Surrogate-model predictions

| crystal | space group | case | method | remark | E<sub>c</sub> − ε(+/−) [eV] |
|---|---|---|---|---|---|
| monoclinic HfO2 | P21/c | Zr on Hf's site next to interstitial H | surrogate DFT-HSE06 | shallow levels aren't counted | 1.69 |